Estimates, from a fitted model

Columns: ML-estimated fundamental gap [eV]; ML-estimated Debye temperature [K]; ML-estimated melting point [K]
Sc0.8Dy1.2S3 (Im-3m, #229) is 2.0 310 1808
BaZr0.43Bi0.001O3.569 is 3.9 350 1709
Cs1 Lu1 Se3 Zn1 is 2.6 170 1514
Ba3 Cl1 O10 V3 is 3.0 300 1394
H9Ru2N2Cl (Pnma) is 3.6 330 601
SiGe2Br2O3 is 3.9 210 673
Ba1 O5 Sr1 Y2 is 5.0 410 2279
As7 Fe2 Gd3 Mn3 O15 is 2.2 320 1333
Al1 As2 (Pnnm, #58) is 1.1 350 1220
B1 Ga2 O13 Sn1 V3 is 2.9 450 1381
Na0.5Sr1.75GeS3.2O0.8 is 3.5 280 1376
Bi1 Cu2 O6 V1 is 1.9 320 1232
Mg(BiO2)2 is 2.8 270 1283
Sr0.6Ca0.4HfO3 is 6.0 490 2751
As2IrO7 is 1.5 370 1080
Ba2 In1 Se4 is 2.0 180 1356
LiGaGe0.6Si0.4Se4 is 2.6 240 1012
Ag2 K1 S6 Te1 is 2.0 180 723
Hf0.8Zr0.2GeTe4 is 0.51 180 1187
Nb0.38V0.62S2 is 0.56 310 1396
In1 S6 Sr2 Ta1 is 1.7 260 1488
Ca1 O2 P1 Ta1 is 1.3 400 2031
Ag1 Al1 S8 Si3 is 3.5 280 1059
K1 La1 Sb2 is 0.32 190 1379